1. cubic scandium trialuminide (110) grown on hexagonal aluminum nitride (0001)B, lattice match 3: ML-r2SCAN+rVV10 interface dipole 0.2 eV
2. titanium disilicide (021) (Cmcm) grown on cubic barium oxide (100): ML-r2SCAN+rVV10 interface dipole 3.3 eV
3. hexagonal molybdenum disulfide (0001) grown on orthorhombic cesium peroxide (010): ML-r2SCAN+rVV10 interface dipole 2.1 eV
4. tetragonal germanium dioxide (110) grown on cubic copper niobium selenide (100): ML-r2SCAN+rVV10 interface dipole 1.0 eV
5. P4/mmm MnPd(101) on F-43m TiNiSn(110): ML-r2SCAN+rVV10 interface dipole 0.5 eV
6. cubic chromium(110) grown on cubic silicon(100): ML-r2SCAN+rVV10 interface dipole 0.1 eV
7. Pnma CaMnO3(100) on Ia-3 Sc2O3(100): ML-r2SCAN+rVV10 interface dipole 0.7 eV
8. hexagonal ThIr5(10-10) grown on orthorhombic Cd2GeAs4(001): ML-r2SCAN+rVV10 interface dipole 0.3 eV
9. Fm-3m YSe(100) on 4H SiC(10-10): ML-r2SCAN+rVV10 interface dipole -2.2 eV
10. orthorhombic Ir3Si4(100) grown on cubic lead selenide (100): ML-r2SCAN+rVV10 interface dipole 0.7 eV
11. orthorhombic ScAlN2(100) [wurtzite (11-20)] grown on tetragonal lead titanate (100), lattice match 2: ML-r2SCAN+rVV10 interface dipole -0.3 eV
12. cubic cobalt disilicide (111) grown on cubic potassium bromide (100): ML-r2SCAN+rVV10 interface dipole 0.8 eV
13. monoclinic dicopper tin trisulfide (010) grown on cubic indium nitride (110): ML-r2SCAN+rVV10 interface dipole 0.5 eV
14. cubic SmRh(110) grown on tetragonal Ga2AsP(112) [zincblende (110)]: ML-r2SCAN+rVV10 interface dipole -1.1 eV
15. tetragonal tantalum dioxide (100) grown on tetragonal InGaAs2(100) [zincblende (110)]: ML-r2SCAN+rVV10 interface dipole 0.2 eV
16. rhombohedral cadmium chloride (0001) grown on orthorhombic thorium disulfide (100): ML-r2SCAN+rVV10 interface dipole -0.3 eV
17. hexagonal nickel antimonide (0001) grown on rhombohedral RbPrSe2(0001): ML-r2SCAN+rVV10 interface dipole 2.6 eV
18. trigonal tantalum hemicarbide (0001) grown on monoclinic copper germanium selenide (010): ML-r2SCAN+rVV10 interface dipole 0.4 eV
19. P63/mmc AuSn(10-11) on P4mm PbTiO3(210), fit 3: ML-r2SCAN+rVV10 interface dipole 0.6 eV
20. P2/c ZnWO4(010) on Fm-3m NaI(110): ML-r2SCAN+rVV10 interface dipole 0.2 eV
21. cubic V3Sn(111) grown on cubic strontium oxide (100): ML-r2SCAN+rVV10 interface dipole 3.1 eV
22. cubic rubidium bromide (100) grown on cubic zinc sulfide (110): ML-r2SCAN+rVV10 interface dipole -1.4 eV
23. P42/mnm RuO2(110) on Fd-3m Si(100): ML-r2SCAN+rVV10 interface dipole 0.7 eV
24. tetragonal silver aluminum sulfide (101) grown on monoclinic lanthanum oxyorthosilicate (100): ML-r2SCAN+rVV10 interface dipole 2.5 eV
25. orthorhombic silicon disulfide (110) grown on orthorhombic bismuth vanadate (010): ML-r2SCAN+rVV10 interface dipole -0.3 eV
26. cubic zirconia(110) grown on hexagonal lithium nitride (10-10): ML-r2SCAN+rVV10 interface dipole 1.1 eV
27. P213 CoSi(100) on Fm-3m PbS(111): ML-r2SCAN+rVV10 interface dipole 1.1 eV
28. trigonal BaMg2P2(10-11) grown on hexagonal molybdenum ditelluride (0001): ML-r2SCAN+rVV10 interface dipole -0.5 eV
29. rhombohedral PtCoO2(0001) grown on tetragonal thorium oxysulfide (001): ML-r2SCAN+rVV10 interface dipole 0.3 eV
30. cubic argon(111) grown on indium monoselenide (0001) (P6_3/mmc): ML-r2SCAN+rVV10 interface dipole -0.1 eV
31. I-42d MgGeAs2(110) on I-42m Cu2CdGeSe4(001): ML-r2SCAN+rVV10 interface dipole 0.0 eV
32. P63mc CdSe(10-10) on P21/m ZrSe3(001): ML-r2SCAN+rVV10 interface dipole 0.3 eV